Estimates for ideal, clean interfaces

With ML-estimated r2SCAN+rVV10, we obtain for VIr3(111) on YGa2(0001) a work of separation of 3.7 J/m². Calculations on Y2BiO2(103) on InGaZnO4(11-20) with ML-estimated r2SCAN+rVV10 (remark: this method failed a lab check: work of separation) yield a work of separation of 1.6 J/m². With ML-estimated r2SCAN+rVV10, we obtain for P4/mmm TaRu(101) on Pm-3m YAg(111) a work of separation of 3 J/m². Calculations on TiSi2(010) [Fddd] on Nd(0001) with ML-estimated r2SCAN+rVV10 yield a work of separation of 2.6 J/m².